Nb4AmGdRb2K4O16 (space group #2) by ML-DFT (r2SCAN) => high-frequency relative permittivity 3.4
ThAgRbTe3 (space group #63), substitutional Sb impurity at the Te site by ML-hybrid DFT (HSE06) (remark: further charges may be stable) => (0/+) charge transition level above the VBM 0.2 eV
ScRhAl2 (space group Cmcm), (021) surface by ML-DFT (r2SCAN) => work function φ 3.7 eV
amorphous 80Nb2O5-20B2O3 (mol%) by ML-r²SCAN with HSE06's shift (remark: a learned potential made the glass; this method failed a lab check) => estimated Tauc band gap 4.2 eV